Rh3Ga2Sn4 (P-3m1) by ML-r²SCAN -> density of states at the Fermi energy 0.323 per eV per atom
Al1 Ba2 F11 Ni2 (#145) by ML-r²SCAN -> Poisson's ratio (μ) 0.305
Ge2 Hg2 P3 Sb1 (#5), (331) slab by ML-r²SCAN -> estimated energy gap at the surface 0.07 eV
Sc4Ni2Ir (R-3m) by ML-r²SCAN -> reflectivity for light of wavelength 550 nm 43.6 %